These calculated values have been blurred a little, so none is exact

compound; space group; system; method; remark; result
wurtzite GaN; P63mc; nearest-neighbor Zn_Ga–Mg_Ga pair; approximate HSE06 hybrid DFT; -; E_bind (> 0 is attractive) for Mg_Ga⁻ + Zn_Ga⁻ → (Mg_Ga–Zn_Ga)²⁻ -0.37 eV
HfO2; Pca21; C on O's site next to N on O's site; approximate HSE06 hybrid DFT; -; E_bind (> 0 is attractive) for C_O⁰ + N_O⁻ → (C_O–N_O)⁻ 1.37 eV
θ-Al2O3; C2/m; Ga on Al's site next to N on O's site; approximate HSE06 hybrid DFT; -; ε(0/-) − Ev 2.37 eV
rutile SnO2; -; nearest-neighbor H_i–N_O pair; approximate HSE06 hybrid DFT; -; E_bind (> 0 is attractive) for EF at midgap 1 eV
diamond-cubic Ge; Fd-3m; Bi on Ge's site next to interstitial O; approximate HSE06 hybrid DFT; -; E_bind (> 0 is attractive) for Bi_Ge⁺ + O_i⁰ → (Bi_Ge–O_i)⁺ 0.22 eV
low quartz (SiO2); -; nearest-neighbor H_i–C_O pair; approximate HSE06 hybrid DFT; -; ε(0/-) − Ev 5.19 eV
4H-SiC; P63mc; As on Si's site next to Cl on C's site; approximate HSE06 hybrid DFT; -; ε(+/0) − Ev 2.65 eV
monoclinic Ga2O3; -; nearest-neighbor H_i–C_O pair; approximate HSE06 hybrid DFT; the host may rearrange around C_O(+2); E_bind (> 0 is attractive) for C_O²⁺ + H_i⁺ → (C_O–H_i)³⁺ -0.05 eV